{"formula": "In2AlSb3", "sg": "Cmc21", "xc": "ML-r2SCAN meta-GGA", "r2SCAN electronic dielectric constant": 12.6}
{"formula": "Cd₂MgGaSi₂As₅S", "sg": "#1", "xc": "ML-r2SCAN meta-GGA", "r2SCAN electronic dielectric constant": 9.2}
{"formula": "HoErH₂Se₂O₂", "sg": "#9", "xc": "ML-HSE06 hybrid DFT", "high-frequency dielectric constant": 5.09}
{"formula": "CuSeO₄ (copper(II) selenate)", "sg": "#2", "xc": "ML-HSE06, on the structure from r2SCAN+U+rVV10", "high-frequency dielectric constant": 3.28}
{"formula": "K₃Ta(O₂)₄ (potassium tetraperoxotantalate)", "sg": "#121", "xc": "ML-r2SCAN meta-GGA", "high-frequency dielectric constant": 2.64}
{"formula": "CdHgTi₂O₆", "sg": "#105", "xc": "ML-r2SCANh", "high-frequency dielectric constant": 5.96}
{"formula": "SrHfSnS₅", "sg": "#19", "xc": "ML-r2SCAN and r2SCAN+rVV10", "high-frequency dielectric constant": 6.75}
{"formula": "LuNpO₄", "sg": "#65", "xc": "ML-r2SCAN+U and HSE06", "high-frequency dielectric constant": 4.46}
{"formula": "Bi2Cu2TeSH2", "sg": "P4mm", "xc": "ML-HSE06 hybrid DFT", "high-frequency dielectric constant": 13.2}
{"formula": "Ag3ReO4Te", "sg": "P212121", "xc": "ML-HSE06, on the structure from r2SCAN", "high-frequency dielectric constant": 5.25}
{"formula": "TlFeSi₄O₁₀", "sg": "#18", "xc": "ML-r2SCAN+U and HSE06", "high-frequency dielectric constant": 2.76}
{"formula": "Y2RhBrO6", "sg": "P21/c", "xc": "ML-r2SCAN+U and HSE06", "high-frequency dielectric constant": 5.32}